{"compound": "stack of two MnS₂I₂ monolayers", "method": "ML-r2SCAN+rVV10", "remark": "this method failed a lab check", "reversible work of separation per unit interface area [J/m2]": 0.228}
{"compound": "stack of two Y₃IrSe₈ monolayers", "method": "ML-r2SCAN+rVV10", "remark": "this method failed a lab check", "reversible work of separation per unit interface area [J/m2]": 0.356}
{"compound": "stack of two CoP₂Se₆ monolayers", "method": "ML-r2SCAN+rVV10", "remark": "this method failed a lab check", "reversible work of separation per unit interface area [J/m2]": 0.280}
{"compound": "bilayer HfTeSe", "method": "ML-r2SCAN+rVV10", "remark": "this method failed a lab check", "reversible work of separation per unit interface area [J/m2]": 0.287}